# Learned estimates of DFT results for real and hypothetical materials

Calculations on Fe2GaP [Pm-3m] with ML-r²SCAN yield a mean atomic volume of 11.0 Å³ per atom. With ML-r2SCAN with spin–orbit coupling, we obtain for Cd2ScNbO6 [P21/c] a valence-band linear Rashba/Dresselhaus spin-splitting coefficient of 0.0000 eV Å. With ML-r²SCAN, we obtain for VMnCoRh [F-43m, No. 216] a v_l of 5.94 km/s. Calculations on CaSb2O6(10-12) (P-31m) on top of CdZnTe2(100) (P-4m2) [zincblende (110)], fit 2 with ML-r2SCAN+rVV10 yield a shortest film–substrate distance of 2.01 Å. With ML-r2SCAN with spin–orbit coupling, we obtain for RbTlI2 [R-3m, No. 166] a conduction-band spin-splitting constant α of 0.0000 eV Å. With ML-r²SCAN, we obtain for CaMn5Zn2 [Immm] a Poisson ratio of 0.217. Calculations on Zn10Ni8Bi3Te2Pd12 [P1, No. 1] with ML-r²SCAN yield a worst-axis ρ_0λ of 29.3 ×10⁻¹⁶ Ω m². With ML-r²SCAN, we obtain for ScTa7O19 [P-6c2, No. 188] (at a temperature of 300 K) a median mean free path of heat-carrying phonons of 6.2 nm. With ML-r²SCAN, we obtain for a neutral Cr vacancy in Cr5Ge3 [I4/mcm] (Cr-rich) a formation energy without structural relaxation of 0.75 eV. Calculations on YMg4Pt5 [P4/mmm, No. 123] with ML-r²SCAN yield an absorptance averaged over the solar spectrum in the opaque limit of 28.2 %. Calculations on Si_P in ZnCdGe2P4 [I-4, No. 82] with ML-r2SCAN, against HSE06's band edges yield a depth ΔE of the deepest defect level from the closer of E_c and E_v of 0.466 eV. With ML-r²SCAN, we obtain for Ba2ZnSi2O7 [P-421m, No. 113] a highest polar LO phonon frequency of 1032 cm-1.